Estimates, from a fitted model

ML-estimated band gap energy [electron volts]:
Dy2WS5 is 1.00
TiCu3P6O20 is 2.91
CsSn0.49Ge0.51Br3 (Pm-3m) is 1.92
Li0.04Zn0.96Ge1.1Ga0.9N3 (#186) is 3.08
YCu0.7Zn0.3O2 is 3.12
CeV0.25Ti0.75O4 (#141) is 2.82
K3InP2 is 1.35
La3FeO6 is 3.12
Ba0.96Sr0.04Si2 is 1.27
In1.6Cu0.18Se2.82 is 1.24
InYbO3 (#62) is 3.63
NiO0.96Se0.04 is 3.52
RbTmSe2 is 3.19
Cs0.4Tl3.6CdI6 is 2.74
CuInS0.6Se1.4 is 1.10
Cs4CuAs0.08Sb1.92Cl12 is 1.28
CeInS3 is 1.23
Sn0.11TePb0.89 is 0.20
SrHgHICl is 3.61
Sn0.6Si0.4Se2 (P21/c) is 1.94
Y2CuIrO6 is 0.73
Rb3NaW1.4S0.6O8 is 4.90
KNbO7Te2 (Cmcm) is 3.71
RbTlGe3O8 is 3.23
SnPt2Se6 is 0.98
Sr0.94Ca0.06O is 5.68
SrTa2As2O11 is 3.81
Te0.95Se0.05 is 0.36
P2GePbSe6 is 1.62
Rb2EuNb2Se11 is 1.16
Ba2CoLi2(SeO)2 is 1.99
Cu2Si0.6Sn0.4S3 is 1.66